Machine-learning estimates, not calculations

When the cubic aluminum phosphide (100)/cubic ruthenium monosilicide (100) interface is calculated with estimated r²SCAN+rVV10, the work per unit area to separate the interface into two free surfaces is 2.6 J/m2.